Estimates from a network trained on simulations for materials that may not exist (not calculations)

Q: What does ML-DFT (r2SCAN) give for Sm4Mg3Zr3Zn (C2)?
A: The shear modulus μ is 26.6 GPa.

Task: estimate the ML-DFT (r2SCAN) result for orthorhombic CaMg4Mn (#51).
Answer: shear modulus μ 21.2 GPa

Q: What does ML-r²SCAN+rVV10 give for monoclinic Br2GeN2 (#12)?
A: The shear modulus μ is 7.5 GPa.

Task: estimate the ML-DFT (r2SCAN) result for monoclinic H3ILi4O3 (#11).
Answer: shear modulus μ 8.3 GPa

Q: What does ML-r²SCAN+U give for orthorhombic CeF6NaRb2 (#21)?
A: The shear modulus μ is 16.3 GPa.

Q: What does ML-DFT (r2SCAN) give for triclinic O9P2SiTi (#2)?
A: The shear modulus μ is 39.6 GPa.

Q: What does ML-DFT (r2SCAN) give for orthorhombic Ag5Al5Y2 (#47)?
A: The shear modulus μ is 58 GPa.

Task: estimate the ML-DFT (r2SCAN) result for monoclinic Gd4N5V (#12).
Answer: shear modulus μ 111 GPa